A fitted model's guesses for materials that may not exist (not calculations):

* Zr(NH3)F4 (No. 2), V_F center: ML-HSE06 (remark: further charges may be stable) (-/0) CTL above the VBM 6.78 eV
* CaYCuTeSe2 (Cmcm), N on Te's site: ML-DD-RSH-CAM (remark: further charges may be stable) (-/0) CTL above the VBM 0.15 eV
* ZnTl2SiP4 (No. 121), H_i center: ML-DD-RSH-CAM (remark: further charges may be stable) (-/0) CTL above the VBM 1.08 eV
* Ba2CaP2 (Ibam), N on P's site: ML-r2SCAN+rVV10 with HSE06 band edges (remark: further charges may be stable) (-/0) CTL above the VBM 1.55 eV
* FrAu3S2 (No. 164), H_i center: ML-r2SCAN+rVV10 with HSE06 band edges (remark: further charges may be stable) (-/0) CTL above the VBM 1.54 eV
* AgMg2AlTe4 (No. 121), Ag_Mg center: ML-r2SCAN+rVV10 with HSE06 band edges (remark: further charges may be stable) (-/0) CTL above the VBM 0.58 eV
* Cu2MgSiSe3S (No. 8), N_Se center: ML-HSE06 (remark: further charges may be stable) (-/0) CTL above the VBM 0.43 eV
* PbCl2-type calcium fluoride, Li_Ca center: ML-HSE06 (remark: further charges may be stable) (-/0) CTL above the VBM 1.13 eV
* α-gallium fluoride, F_i center: ML-HSE06 (remark: further charges may be stable) (-/0) CTL above the VBM 3.46 eV
* NaPrTe2 (No. 227), Zr_Pr center: ML-r2SCAN+rVV10 with HSE06 band edges (remark: further charges may be stable; 4f levels left out) (-/0) CTL above the VBM 1.79 eV
* Ca5In2Se6 (No. 55), P_Se center: ML-r2SCAN with HSE06 band edges (remark: further charges may be stable) (-/0) CTL above the VBM 0.05 eV
* MgBe2S3 (No. 9), Cl_S center: ML-HSE06 (remark: further charges may be stable) (-/0) CTL above the VBM 4.06 eV